# ML estimates for possibly hypothetical materials (not simulated directly)

Calculations on Pb(001) on Al-ended LiAlO2(101) (γ-LiAlO2 structure) with ML-r2SCAN+rVV10 (remark: this method failed a lab check) yield a work of separation of 0.59 J/m². Calculations on thallium(0001) on beryllium aluminate (101) with ML-r2SCAN+rVV10 (remark: this method failed a lab check) yield a work of separation of 0.58 J/m². With ML-r2SCAN+rVV10, we obtain for rhodium(111) on sodium oxide (110) (remark: this method failed a lab check) a work of separation of 1.24 J/m². Calculations on CuAu(101) on aluminum nitride (10−10) with ML-r2SCAN+rVV10 (remark: this method failed a lab check) yield a work of separation of 1.92 J/m². With ML-r2SCAN+rVV10, we obtain for potassium(110) on B-terminated scandium diboride (0001) (remark: this method failed a lab check) a work of separation of 1.92 J/m². With ML-r2SCAN+rVV10, we obtain for nickel monoaluminide (110) on zinc gallate (001) (remark: this method failed a lab check) a work of separation of 1.34 J/m². With ML-r2SCAN+rVV10, we obtain for Cr(110) on BaWO4(001) (scheelite structure) (remark: this method failed a lab check) a work of separation of 1.29 J/m². With ML-r2SCAN+rVV10, we obtain for platinum(111) on Sr-terminated strontium molybdate(IV) (001) (remark: this method failed a lab check) a work of separation of 1.87 J/m². Calculations on sodium(110) on zinc blende-type silicon carbide (110) with ML-r2SCAN+rVV10 (remark: this method failed a lab check) yield a work of separation of 1.34 J/m². With ML-r2SCAN+rVV10, we obtain for titanium nitride (001) on calcium molybdate (112) (remark: this method failed a lab check) a work of separation of 0.98 J/m². With ML-r2SCAN+rVV10, we obtain for antimony(0001) on lithium phosphate (110) (remark: this method failed a lab check) a work of separation of 0.21 J/m². Calculations on copper(001) on magnesium silicon nitride (010) with ML-r2SCAN+rVV10 (remark: this method failed a lab check) yield a work of separation of 1.65 J/m². Calculations on AgMg(110) on PtCoO2(01−12) (delafossite structure) with ML-r2SCAN+rVV10 (remark: this method failed a lab check) yield a work of separation of 2.34 J/m². Calculations on Pt3Sn(111) on TiSi(110) (FeB structure) with ML-r2SCAN+rVV10 (remark: this method failed a lab check) yield a work of separation of 3.21 J/m². With ML-r2SCAN+rVV10, we obtain for Pb(001) on B-ended HfB2(0001) (aluminium diboride structure) (remark: this method failed a lab check) a work of separation of 2.04 J/m². Calculations on CuPd(110) on Ti-ended Ti2SnC(0001) (211 MAX structure) with ML-r2SCAN+rVV10 (remark: this method failed a lab check) yield a work of separation of 4.87 J/m².